ML estimates (not calculations).

According to ML-r2SCAN+rVV10, amorphous Ta49Fe21Ti19W11 oxide (remark: a learned potential made the glass) has an elastic modulus (E) of 84 GPa. At the ML-r²SCAN level, a-Ni80B15Si5 (remark: a learned potential made the glass; the modulus is about 15% above a fully relaxed glass's) shows an elastic modulus (E) of 128 GPa. According to ML-r2SCAN+rVV10, non-crystalline Hf0.9B0.1O0.21N1.16 (remark: a learned potential made the glass) has an elastic modulus (E) of 173 GPa. According to ML-r2SCAN+rVV10, non-crystalline Ca0.78La0.22O0.5N0.41 (remark: a learned potential made the glass) has an elastic modulus (E) of 59 GPa. At the ML-r2SCAN+rVV10 level, non-crystalline Se73Sb27 (remark: a learned potential made the glass) shows an elastic modulus (E) of 18.2 GPa. At the ML-r2SCAN+rVV10 level, non-crystalline In0.43Ga0.3Zn0.27O1.365 (remark: a learned potential made the glass) shows an elastic modulus (E) of 105 GPa. At the ML-r2SCAN+rVV10 level, amorphous In49As28Fe23 oxide (remark: a learned potential made the glass) shows an elastic modulus (E) of 91 GPa. According to ML-r²SCAN, amorphous Cu52Si25Y23 (remark: a learned potential made the glass; the modulus is about 15% above a fully relaxed glass's) has an elastic modulus (E) of 89 GPa. At the ML-r2SCAN+rVV10 level, non-crystalline Al2O3-Nb2O5-SiO2 (molar ratio 67:21.7:11.3) (remark: a learned potential made the glass) shows an elastic modulus (E) of 132 GPa. According to ML-r2SCAN+rVV10, amorphous Si46B29Na22Ge3 oxide (remark: a learned potential made the glass) has an elastic modulus (E) of 44.0 GPa. At the ML-r2SCAN+rVV10 level, non-crystalline TeO2-BaO-ZrO2 (molar ratio 59:33:8) (remark: a learned potential made the glass) shows an elastic modulus (E) of 36.1 GPa. According to ML-r²SCAN, a-Ni41Si32Zr27 (remark: a learned potential made the glass; the modulus is about 15% above a fully relaxed glass's) has an elastic modulus (E) of 147 GPa. According to ML-r2SCAN+rVV10, a-Pb78Ge15As7 (remark: a learned potential made the glass) has an elastic modulus (E) of 28.4 GPa. At the ML-r2SCAN+rVV10 level, non-crystalline Si0.95Al0.05O0.5N0.98 (remark: a learned potential made the glass) shows an elastic modulus (E) of 200 GPa. At the ML-r2SCAN+rVV10 level, amorphous Al72Si23Ti5 oxide (remark: a learned potential made the glass) shows an elastic modulus (E) of 129 GPa. According to ML-r2SCAN+rVV10, amorphous Ta53Bi32Ge9La6 oxide (remark: a learned potential made the glass) has an elastic modulus (E) of 72 GPa. According to ML-r2SCAN+rVV10, non-crystalline Si52Se32Bi16 (remark: a learned potential made the glass) has an elastic modulus (E) of 42.7 GPa. At the ML-r2SCAN+rVV10 level, non-crystalline TiO2-doped La2O3 (7.7 mol% TiO2) (remark: a learned potential made the glass) shows an elastic modulus (E) of 77 GPa. According to ML-r2SCAN+rVV10, amorphous Zn41Ge31Sn28 oxide (remark: a learned potential made the glass) has an elastic modulus (E) of 95 GPa. At the ML-r2SCAN+rVV10 level, amorphous Te75Hf25 oxide (remark: a learned potential made the glass) shows an elastic modulus (E) of 55 GPa. At the ML-r²SCAN level, a-Co58W17Mo16Ga9 (remark: a learned potential made the glass; the modulus is about 15% above a fully relaxed glass's) shows an elastic modulus (E) of 172 GPa. At the ML-r2SCAN+rVV10 level, amorphous Si46H27Co27 at 2.464 g/cm³ (remark: a learned potential made the glass) shows an elastic modulus (E) of 148 GPa. According to ML-r2SCAN+rVV10, non-crystalline Se43As24Ga18Ge15 (remark: a learned potential made the glass) has an elastic modulus (E) of 32.4 GPa. At the ML-r2SCAN+rVV10 level, amorphous Ge41Sn15Al40Se4 (remark: a learned potential made the glass) shows an elastic modulus (E) of 79 GPa. At the ML-r2SCAN+rVV10 level, non-crystalline SiO2-CaO-ZrO2 (molar ratio 61:34:5) (remark: a learned potential made the glass) shows an elastic modulus (E) of 71 GPa. At the ML-r2SCAN+rVV10 level, amorphous Hf72Zr15Si13 oxide (remark: a learned potential made the glass) shows an elastic modulus (E) of 137 GPa. According to ML-r2SCAN+rVV10, non-crystalline Al2O3-SiO2-TiO2 (molar ratio 46:39.4:14.6) (remark: a learned potential made the glass) has an elastic modulus (E) of 120 GPa. According to ML-r2SCAN+rVV10, amorphous Si86Al14 oxynitride with 50% N (remark: a learned potential made the glass) has an elastic modulus (E) of 169 GPa. At the ML-r2SCAN+rVV10 level, non-crystalline B0.54H0.46 (1.469 g/cm3) (remark: a learned potential made the glass) shows an elastic modulus (E) of 71 GPa. According to ML-r2SCAN+rVV10, amorphous Sb45Se26S29 (remark: a learned potential made the glass) has an elastic modulus (E) of 20.0 GPa. According to ML-r2SCAN+rVV10, non-crystalline La2O3-Y2O3-Nb2O5 (molar ratio 52:36:12) (remark: a learned potential made the glass) has an elastic modulus (E) of 90 GPa. According to ML-r2SCAN+rVV10, amorphous Sn63Al28In9 oxide (remark: a learned potential made the glass) has an elastic modulus (E) of 139 GPa.